Output of a DFT surrogate for materials that may not exist (not calculations)

Compound & Theory & Remark & n-type Schottky barrier [eV] \\
\hline
SiTe$_{2}$(01$\bar{1}$1)/TeO$_{3}$(11$\bar{2}$0), fit 2 & ML-r2SCAN+rVV10 with HSE06 band edges & this method failed a lab check & -0.27 \\
Pd$_{20}$Te$_{7}$(01$\bar{1}$2)/hexagonal Si$_{3}$N$_{4}$(10$\bar{1}$0) & ML-r2SCAN+rVV10 with HSE06 band edges & this method failed a lab check & 4.21 \\
P4/nmm InBi(001) on Fm-3m TmN(100) & ML-r2SCAN+rVV10 with HSE06 band edges & this method failed a lab check; 4f levels left out & 0.45 \\
ZrC(100)/AlGa$_{3}$N$_{4}$(010) [wurtzite (11-20)] & ML-r2SCAN+rVV10 with HSE06 band edges & this method failed a lab check & 1.65 \\
Fm-3m VH2(111) on P-1 HfZrO4(110) [baddeleyite (110)] & ML-r2SCAN+rVV10 with HSE06 band edges & this method failed a lab check & 1.84 \\
Pnma MoGe2(101) on P63/mmc MoS2(0001), fit 2 & ML-r2SCAN+rVV10 with HSE06 band edges & this method failed a lab check & 0.58 \\
RuO$_{2}$(110)/BaSrTi$_{2}$O$_{6}$(110) [perovskite (100)] & ML-r2SCAN+rVV10 with HSE06 band edges & this method failed a lab check & 1.45 \\
SrRuO$_{3}$(010)/NaLuS$_{2}$(0001), fit 2 & ML-r2SCAN+rVV10 with HSE06 band edges & this method failed a lab check & 1.79 \\
P21/m MoTe2(001) on Pm-3m Ca3PN(110) & ML-r2SCAN+rVV10 with HSE06 band edges & this method failed a lab check & 1.65 \\
NiB(110)/RuP$_{2}$(101) & ML-r2SCAN+rVV10 with HSE06 band edges & this method failed a lab check & 0.51 \\
YGa$_{2}$(0001)/ZnIn$_{2}$Se$_{4}$(100) & ML-r2SCAN+rVV10 with HSE06 band edges & this method failed a lab check & 0.30 \\
Fm-3m TiN(100) on F-43m ErAuSn(100) & ML-r2SCAN+rVV10 with HSE06 band edges & this method failed a lab check; 4f levels left out & 0.16 \\
SrSn$_{2}$As$_{2}$(0001)/cubic ZnS(110) & ML-r2SCAN+rVV10 with HSE06 band edges & this method failed a lab check & 1.14 \\
P63/mmc Pm(0001) on I4/m Ga2Te5(100) & ML-r2SCAN+rVV10 with HSE06 band edges & this method failed a lab check; 4f levels left out & 0.72 \\
P42/mnm TaO2(100) on Fm-3m Xe(111) & ML-r2SCAN+rVV10 with HSE06 band edges & this method failed a lab check & 3.54 \\
Mo$_{3}$Ge(110)/SrF$_{2}$(111) & ML-r2SCAN+rVV10 with HSE06 band edges & this method failed a lab check & 2.27 \\
Au(100)/In$_{2}$Se$_{3}$(10$\bar{1}$0) & ML-r2SCAN+rVV10 with HSE06 band edges & this method failed a lab check & 0.68 \\
I4/mmm Pt2Si(101) on Pmc21 AlGaN2(010) [wurtzite (10-10)] & ML-r2SCAN+rVV10 with HSE06 band edges & this method failed a lab check & 2.32 \\
Nb$_{6}$C$_{5}$(021)/PbF$_{4}$(001) & ML-r2SCAN+rVV10 with HSE06 band edges & this method failed a lab check & -0.06 \\
Hf$_{5}$Ge$_{3}$(10$\bar{1}$0)/AlN(0001)B, fit 2 & ML-r2SCAN+rVV10 with HSE06 band edges & this method failed a lab check & 1.84 \\
Bi(01$\bar{1}$2)/BaO$_{2}$(001) & ML-r2SCAN+rVV10 with HSE06 band edges & this method failed a lab check & 2.01 \\
Fm-3m Ac(111) on R-3m LiCoO2(10-14) & ML-r2SCAN+rVV10 with HSE06 band edges & this method failed a lab check & 1.47 \\
Ir(111)/GaSb(110) & ML-r2SCAN+rVV10 with HSE06 band edges & this method failed a lab check & 0.24 \\
RuAl(100)/AlAs(110) & ML-r2SCAN+rVV10 with HSE06 band edges & this method failed a lab check & 0.97 \\